Crystal  Symmetry  System  Functional  Remark  Result
Y5Ge3C4  C2/m  -  ML-r2SCAN meta-GGA  -  bulk modulus K 88 GPa
Rb4Bi2O  I4mm, #107  oxygen antisite on the bismuth site (O_{Bi})  ML-r2SCAN+rVV10 with HSE06 band edges  further charges may be stable  (+/0) CTL above the VBM 0.50 eV
La2YV2In2Si3  I4/mmm, #139  (001) face  ML-r2SCAN meta-GGA  -  vacuum work function 2.80 eV
amorphous 40.9Li2O·37.9ZrO2·10.6B2O3·10.6SiO2  -  -  ML-r2SCAN+rVV10  a learned potential made the glass  density ρ 3.45 g/cm3
WIr3/AlGaAs2(001) contact  -  -  ML-r2SCAN with HSE06 band edges  this method failed a lab check  Schottky barrier Φ_n 0.91 eV
TiCo4O3  P4/mmm, #123  -  ML-DFT (PBEsol)  -  formation enthalpy -1.11 eV atom⁻¹
LaScIn  P4/nmm, #129  -  ML-r2SCAN meta-GGA  -  intraband plasma frequency 1.96 eV
1L SnS supported on Sb(01-12)  -  -  ML-r2SCAN+rVV10 with HSE06 band edges  this method failed a lab check  Schottky barrier Φ_n 1.06 eV
NiB(010) on a Ba2ZnN2(110) substrate  -  -  ML-r2SCAN+rVV10  this method failed a lab check  ideal work of separation 1.39 J m-2
a-Ga10Ge6As40S44  -  -  an ML model of a learned potential  -  density ρ 3.56 g/cm3
Ca4AlGaAu4  P-3, #147  -  ML-r2SCAN meta-GGA  -  intraband plasma frequency 3.33 eV
amorphous 45.3HfO2·39.8WO3·10.5Al2O3·4.4TiO2  -  -  ML-r2SCAN+rVV10  a learned potential made the glass  formation energy -2.97 eV atom⁻¹
bcc Sr  -  tantalum dissolved at low concentration  ML-r2SCAN meta-GGA  -  solution enthalpy referenced to the pure solute element 2.12 eV
Fm-3m Al(110) on P63/m Ba4Ta2O9(10-10), fit 2  -  -  ML-r2SCAN+rVV10 with HSE06 band edges  this method failed a lab check  Schottky barrier Φ_n 1.94 eV
Cr2Ir3C  R-3m, #166  (0001) face  ML-RPBE  -  E_ads(N) from RPBE -0.03 eV
Mg8ZrS10  P1  -  ML-HSE06 with spin-orbit coupling where it matters, averaged at 300 K, over all directions  -  HSE06 mean hole effective mass m_h* 1.24 m_0
Sr3Si2As4  C2/c, #15  carbon at the arsenic position (C_{As})  ML-r2SCAN+rVV10 with HSE06 band edges  further charges may be stable  (0/-) CTL above the VBM 0.41 eV
BeH2  Ibam, #72  beryllium self-interstitial (Be_{i})  ML-r2SCAN with HSE06 band edges  further charges may be stable  (+/0) CTL above the VBM 4.14 eV
LiTiO(PO4)  Pnma, #62  -  ML-r2SCAN meta-GGA  -  hole eff. mass 2.91 m_0
P-3m1 CaMg2As2(0001) on P63mc ZnS(10-10) [4H polytype]  -  -  ML-r2SCAN+rVV10  this method failed a lab check  ideal work of separation 0.81 J m-2
CrZrF6  I4/mmm, #139  (101) face, from the bulk band edges  ML-r2SCAN+U  -  IP 5.21 eV
Ni(111) on Ti-ended Ti5Si3(10−11) (Mn5Si3 structure)  -  -  ML-r2SCAN+rVV10  this method failed a lab check  ideal work of separation 4.28 J m-2
amorphous Hf61Cr23Si16 oxynitride with 50% N  -  -  ML-r2SCAN meta-GGA  a learned potential made the glass  zero-frequency dielectric constant 20.5
Sc15Bi12W2S7  P2_1/m, #11  (10-2) face  ML-r2SCAN+rVV10  -  vacuum work function 4.01 eV